Surrogate-model predictions

Cu$_{3}$Au(110) [Pm$\bar{3}$m]/Cu$_{2}$SnTe$_{3}$(010) [Imm2] interface; estimated r²SCAN+rVV10; ideal work of separation (W$_{sep}$): 1.34 J/m²